Estimated by a model fitted to DFT

We ran ML-predicted r2SCAN+rVV10 on hexagonal V2GaC(0001) on orthorhombic dicalcium silicide (011) (remark: this method failed a lab check: work of separation) and found that its interface separation energy is 2.36 J m-2.
We ran ML-predicted r2SCAN+rVV10 on tantalum nitride (10-11) [P-62m] on orthorhombic nickel germanide (001) and found that its interface separation energy is 2.51 J m-2.
When ceria(111) with a beryllium(0001) overlayer is calculated with ML-predicted r2SCAN+rVV10 (remark: this method failed a lab check: a work of adhesion's change between two substrates), the work of interfacial separation per unit area is 1.79 J m-2.
We ran ML-predicted r2SCAN+rVV10 on Fm-3m Pb(100) on R-3m CdCN2(01-12) (remark: this method failed a lab check: work of separation) and found that its interface separation energy is 0.46 J m-2.
When orthorhombic zirconium monogermanide (001) on orthorhombic diniobium carbide (100) is calculated with ML-predicted r2SCAN+rVV10, the interface separation energy is 2.87 J m-2.
We ran ML-predicted r2SCAN+rVV10 on trigonal calcium magnesium nitride (10-11) on tetragonal copper gallium diselenide (101) and found that its interface separation energy is 0.92 J m-2.
When tetragonal zirconia(001) on monoclinic zinc diarsenide (100) is calculated with ML-predicted r2SCAN+rVV10, the interface separation energy is 0.45 J m-2.
When Pm-3m BaSnO3(110) on P42/mmc PtS(101) is calculated with ML-predicted r2SCAN+rVV10, the interface separation energy is 1.14 J m-2.
When B-ended yttrium diboride (0001) with a thallium(0001) overlayer is calculated with ML-predicted r2SCAN+rVV10 (remark: this method has passed no lab check, and failed one on pairs that react), the work of interfacial separation per unit area is 2.11 J m-2.
We ran ML-predicted r2SCAN+rVV10 on cubic HfMo2(110) on cubic tetrairon nitride (110) and found that its interface separation energy is 4.93 J m-2.
We ran ML-predicted r2SCAN+rVV10 on Fd-3m TiW(111) [bcc (111)] on Fm-3m Co2FeSi(110) and found that its interface separation energy is 4.92 J m-2.
We ran ML-predicted r2SCAN+rVV10 on Pm-3m MgAg(110) on Cmcm ZrSi(010) and found that its interface separation energy is 2.1 J m-2.
When cubic TiRu(100) on cubic TiIr3(110) is calculated with ML-predicted r2SCAN+rVV10, the interface separation energy is 5.9 J m-2.
When tetragonal molybdenum dioxide (100) on cubic thorium monotelluride (110) is calculated with ML-predicted r2SCAN+rVV10, the interface separation energy is 2.18 J m-2.
When tetragonal Bi2OS2(001) on orthorhombic barium magnesium fluoride (010) is calculated with ML-predicted r2SCAN+rVV10, the interface separation energy is 0.51 J m-2.
When cubic HfW2(111) on cubic tantalum(110) is calculated with ML-predicted r2SCAN+rVV10, the interface separation energy is 6.12 J m-2.